Estimated by a model fitted to DFT

At the surrogate r²SCAN+rVV10 level, Li(111) grown on Ca2PI(10-14) (remark: this method failed a lab check: work of separation) shows a work per unit area to separate the interface into two free surfaces of 0.62 J/m2. According to surrogate r²SCAN+rVV10, SrAg5(0001) grown on SnSb2Te4(0001) (remark: this method failed a lab check: work of separation) has a work per unit area to separate the interface into two free surfaces of 0.98 J/m2.